Estimates, from a fitted model

# ML-estimated enthalpy of formation [eV/atom]; ML-estimated highest zone-centre phonon frequency [cm^-1]; ML-estimated Debye temperature [K]; ML-estimated total thermal conductivity [W/(m K)]
Cs4SnCl8 | -1.95 290 124 0.41
Nb8N | -0.28 570 306 17
In8Te8.9S6.1 (space group C2/c, monoclinic) | -0.44 280 182 0.9
TeS2 | 0.00 380 177 1.8
K2SiS3 | -1.35 610 230 1.3
TiAg4SeO7 | -1.11 830 246 0.70
LiAgS | -0.78 310 273 1.2
Sr2Yb13 | -0.05 120 118 1.2